Estimates, from a fitted model

# ML-estimated thermal conductivity [W/(m K)]; ML-estimated bulk modulus [GPa]; ML-estimated enthalpy of formation [eV/atom]; ML-estimated melting temperature [K]
ZrLiSi, 11 89 -0.65 1700
RbInTe$_2$, 0.9 17.4 -0.81 1000
CdH$_2$, 3.7 28.4 0.17 450
Sc$_2$CdBi$_3$PSe$_7$, 0.64 43.0 -0.81 1100
Cl2CuOSb, 0.9 33.2 -1.02 680
VFeSb3, 2.1 95 -0.16 1200
AsRhS, 14 157 -0.73 1600
KBiTe$_2$, 0.78 28.4 -0.61 1000
Ta3Bi2I6, 1.0 28.2 -0.50 990
Zn0.9Be0.1S, 6.2 81 -1.07 1700
Zr$_{0.52}$Ti$_{0.48}$CoSb, 12 131 -0.71 1700
Ge$_{0.9}$V$_{0.1}$O$_2$, 7.5 92 -1.97 1400
NaPrS2, 2.5 44.2 -2.05 1800
MgSiP$_{0.25}$N$_{1.75}$Yb$_{0.02}$O$_{0.03}$, 12 157 -1.27 2000
Ho$_2$CaGe$_2$, 6.3 68 -0.89 2000
Sc$_{0.72}$Yb$_{1.28}$Si$_2$O$_7$ [C2/m], 4.3 158 -3.51 2200
SnCuNa2Se4, 0.9 27.4 -0.72 880
La$_{21}$Pd$_4$Bi$_{18}$, 1.2 57 -1.12 1800
YTe$_5$, 17 29.0 -0.66 1000
ZnO0.95S0.05, 17 136 -1.79 2000
Ni$_{10}$SiP$_3$ [P-3m1], 9 197 -0.51 1400
BaMg(SiO$_3$)$_2$, 2.5 80 -3.32 1700
Cu$_{1.92}$O$_{0.9}$N$_{0.045}$Br$_{0.135}$ [Pn-3m], 2.5 99 -0.53 1300
Sm$_2$Hf$_2$O$_7$ [Fd-3m], 1.9 175 -3.84 2600